# ML estimates for materials that may not exist

* Hf2 N2 Se1 (space group #71), nitrogen vacancy defect: ML-DFT-HSE06 (remark: further charges may be stable) transition level above valence band (0/-1) 2.8 eV
* O4 Sn1 Ti1 (space group #65), titanium self-interstitial: ML-DFT-HSE06 (remark: further charges may be stable) transition level above valence band (0/-1) 3.4 eV
* Li5 Nb1 O5 (space group #12), antisite niobium on the lithium sublattice: ML-DFT-HSE06 (remark: further charges may be stable) transition level above valence band (0/-1) 4.3 eV
* As3 B2 Hg1 Mg2 P1 (space group #172), mercury vacancy defect: ML-r²SCAN+rVV10 with HSE06 band edges (remark: further charges may be stable) transition level above valence band (0/-1) 0.1 eV
* Al2SiSe (space group I-42d), Si on Se's site: ML-DFT-HSE06 (remark: further charges may be stable) transition level above valence band (0/-1) 0.4 eV
* Ge1 O19 Sn4 Ti6 (space group #5), oxygen self-interstitial: ML-DD-RSH-CAM (remark: further charges may be stable) transition level above valence band (0/-1) 1.7 eV
* Li2O (space group Fm-3m), Pm on Li's site: ML-r²SCAN with HSE06 band edges (remark: further charges may be stable; 4f levels left out) transition level above valence band (0/-1) 6.2 eV
* weberite calcium pyroantimonate, tungsten incorporated on the antimony sublattice: ML-DFT-HSE06 (remark: further charges may be stable) transition level above valence band (0/-1) 3.9 eV
* Au1 In1 S2 (space group #115), phosphorus incorporated on the sulfur sublattice: ML-r²SCAN with HSE06 band edges (remark: further charges may be stable) transition level above valence band (0/-1) 0.6 eV
* barium zinc fluoride (space group #129), fluorine vacancy defect: ML-DFT-HSE06 (remark: further charges may be stable) transition level above valence band (0/-1) 5.8 eV
* lead(II) sulfide (space group #225), sodium incorporated on the lead sublattice: ML-DFT-HSE06 (remark: further charges may be stable) transition level above valence band (0/-1) 0.0 eV
* Ag4 Ge2 Hg1 S7 (space group #9), nitrogen incorporated on the sulfur sublattice: ML-r²SCAN with HSE06 band edges (remark: further charges may be stable) transition level above valence band (0/-1) 0.3 eV